# Surrogate-model predictions for known or invented materials

[ML-r2SCAN] cubic BGa12Al3N16 [I-43m], neutral V_{N}, N-rich: defect formation energy = 3.65 eV
[ML-HSE06] a-Si0.44Ta0.33Y0.23OxNy (N/(N+O) = 0.15) (remark: a learned potential made the glass): estimated gap with tail states = 4.16 eV
[ML-r2SCAN+D3] a-Ge43Sb33Se9Te15 (remark: a learned potential made the glass): estimated gap without tail states = 1.03 eV
[ML-r2SCAN with HSE06 band edges] trigonal silver indium aluminum oxide (Ag2InAlO4) [P-3m1], Sr_{Ag} (remark: further charges may be stable): transition level above valence band (+1/0) = 2.00 eV
[ML-r2SCAN+U and HSE06] triclinic Mn6O7F5 [P1]: static permittivity = 10.9
[ML-r2SCAN] body-centered cubic Nb, silicon dissolved at low concentration: heat of solution from its element = -1.10 eV
[ML-r2SCAN] hexagonal yttrium tantalum silicide (YTaSi3) [P63/mmc], (0001) slab: work function = 3.58 eV
[ML-r2SCAN] CaGa2Si2 [I4/mmm], Ga and Si on each other's sites, charge: 0: energy to exchange two nearby atoms = 0.45 eV
[an ML model of a dielectric-dependent hybrid+SOC] Sr0.5Ca0.5HfO3/PbHfO3 on GdInO3(001) (remark: this method failed a lab check): electron barrier from the first layer into the second = -1.85 eV
[ML-r2SCAN] a-Ge0.45W0.26Nb0.14Zn0.15O2.18 (remark: a learned potential made the glass): static dielectric constant = 8.9
[ML-HSE06+SOC] InxGa1−xSb (x = 0.3125)/In0.25Al0.5Ga0.25Sb interface, pseudomorphic on GaSb(001) (remark: this method failed a lab check): hole barrier from the first layer into the second = 0.24 eV
[ML-r2SCAN] tetragonal La-Mg-Ga compound LaMg4Ga2 [P42/mnm]: shear modulus = 30.5 GPa